Neural-network predictions for real and hypothetical materials (not first-principles results).

[ML-r2SCAN] GaV2O4 (space group Fd-3m): predicted electronic band gap = 0.00 eV